ML-r2SCAN gives Sr3V2O3S4 in P63 an energy offset between the first and second valence bands of 0.01 eV.

ML-r2SCAN predicts that Ba2AgPtO6 in C2/m, monoclinic has an energy offset between the first and second valence bands of 0.06 eV.

ML-r²SCAN+rVV10 gives ordered K0.25Na0.75Cl in Fddd, orthorhombic an energy offset between the first and second valence bands of 0.00 eV.

ML-r2SCAN gives Lu4Be3O9 in P222_1, orthorhombic an energy offset between the first and second valence bands of 0.00 eV.

ML-r2SCAN gives RbPdPS4 in I4/mcm, tetragonal an energy offset between the first and second valence bands of 0.09 eV.

ML-r²SCAN+rVV10 predicts that CsSiS3 in P-31m, trigonal has an energy offset between the first and second valence bands of 0.16 eV.

ML-r²SCAN+rVV10 predicts that Ag2Hg7Bi8Br6 in C2/m, monoclinic has an energy offset between the first and second valence bands of 0.42 eV.

ML-r2SCAN gives Cu2SiO3 in P21 an energy offset between the first and second valence bands of 0.03 eV.

ML-r2SCAN gives Ba2Zn2S3 in C2/m, monoclinic an energy offset between the first and second valence bands of 0.95 eV.

ML-r²SCAN+rVV10 gives Pb7H4Ni2O6S in P-1, triclinic an energy offset between the first and second valence bands of 0.11 eV.

ML-r²SCAN+rVV10 gives Tl2PtBr4I2 in R3m, rhombohedral an energy offset between the first and second valence bands of 0.03 eV.

ML-r²SCAN+rVV10 predicts that Cs3RbBa4Br12 in P6_3mc, hexagonal has an energy offset between the first and second valence bands of 0.00 eV.

ML-r²SCAN+rVV10 predicts that vivianite-type Mg3(PO4)2·8H2O has an energy offset between the first and second valence bands of 0.01 eV.

ML-r2SCAN gives BiY3V4O16 in C222, orthorhombic an energy offset between the first and second valence bands of 0.34 eV.

ML-r²SCAN+rVV10 gives CsUH2Br8 in P-1 an energy offset between the first and second valence bands of 0.17 eV.

ML-r2SCAN gives TlTa3O6(SO3)2 in P-3m1 an energy offset between the first and second valence bands of 0.00 eV.

ML-r²SCAN+rVV10 predicts that Cs2Ag2SeCl6 in C2/m, monoclinic has an energy offset between the first and second valence bands of 0.46 eV.

ML-r2SCAN predicts that AgScZrS4 in Imma, orthorhombic has an energy offset between the first and second valence bands of 0.01 eV.

ML-r²SCAN+rVV10 predicts that Sr3In2As4 in Pnnm, orthorhombic has an energy offset between the first and second valence bands of 0.02 eV.

ML-r2SCAN gives Tl3SnOBr5 in P1, triclinic an energy offset between the first and second valence bands of 0.17 eV.

ML-r²SCAN+rVV10 predicts that Zr5Ti7O24 in Pc, monoclinic has an energy offset between the first and second valence bands of 0.00 eV.

ML-r2SCAN gives LiAg3HfSe4 in P-43m an energy offset between the first and second valence bands of 0.00 eV.

ML-r²SCAN+U+rVV10 predicts that WSeF4 in Pca21 has an energy offset between the first and second valence bands of 0.00 eV.

ML-r²SCAN+rVV10 gives SnN2TeSe2 in Cmc21 an energy offset between the first and second valence bands of 0.10 eV.